monoclinic ZrNb3Rh6 (#11) / ML-r2SCAN meta-GGA / formation enthalpy: -0.58 eV atom⁻¹
RbNaSrCl4 (P21/m) / ML-r2SCAN+rVV10 / mh: 2.31 m₀
NaCl-type LaBi(100)/orthorhombic LaYO3(100) / ML-r2SCAN+rVV10 with HSE06 band edges (remark: this method failed a lab check) / Schottky barrier Φn: 2.68 eV
cubic Na6NiCl8 (#225), (110)-oriented surface, from the bulk band edges / ML-r2SCAN+rVV10 / ionization potential (IP): 6.57 eV